Calculated results with some random noise added

Formula; Symmetry; System; Method; Remark; Result
zinc-blende GaAs; -; complex of As at a Ga site and Si at a Ga site; approximate HSE06; -; +3/+2 thermodynamic level (from VBM) 0.1 eV
rock-salt MgO; -; nearest-neighbour configuration of Ti substituting for Mg and Na occupying one Mg site; approximate HSE06; -; 0/-1 level, VBM-referenced 5.15 eV
cuprite Cu2O; -; Cl on O's site next to Zn on Cu's site; approximate HSE06; the host may rearrange around Cl_O–Zn_Cu(-1); transition level above valence band (0/-1) 2.12 eV
HfZrO4; Pc; Ta_Hf substitutional defect next to a single Hf vacancy, an ordered alloy; approximate HSE06; "the host may rearrange around Ta_Hf–v_Hf(+1); the host may rearrange around Ta_Hf–v_Hf(0)"; transition level above valence band (+1/0) 1.25 eV
α-Al2O3; R-3c; missing aluminum atom; approximate HSE06; "the host may rearrange around v_Al(+1); v_Al can rearrange into a lower defect"; transition level above valence band (+1/0) 1.43 eV
wurtzite ZnO; -; complex of Na in place of one Zn atom and a S atom occupying an O site; approximate HSE06; -; (+3/+1) level measured from the valence band maximum 1.1 eV
monoclinic HfO2; -; substitutional Ba on the Hf site next to C at a site normally held by O; approximate HSE06; "the host may rearrange around Ba_Hf–C_O(+4); Ba_Hf–C_O(+4) may not be converged"; thermodynamic charge transition level (+4/+2) from the valence band 2.15 eV
bulk hexagonal BN; -; N on B's site next to interstitial H; approximate HSE06; -; ε(+1/0) referenced to the valence band edge 3.19 eV
4H-SiC; -; Cl_C-V_C pair; approximate HSE06; "Cl_C–v_C(+5) may not be converged; Cl_C–v_C(+4) may not be converged"; transition level above valence band (+5/+4) 0.1 eV
InGaZnO4; P2/m; magnesium at a zinc site beside lithium on the zinc site, an ordered alloy; approximate HSE06; -; +1/0 thermodynamic level (from VBM) -0.09 eV
zinc-blende SiGe; -; V_Si-F_i pair, an ordered alloy; approximate HSE06; "v_Si–F_i(-1) can rearrange into a lower defect; v_Si–F_i(-2) can rearrange into a lower defect"; thermodynamic -1/-2 level above the valence band 1.12 eV
C; Fd-3m; Be in place of one C atom; approximate HSE06; -; location of ε(0/-1) above the valence band edge 0.99 eV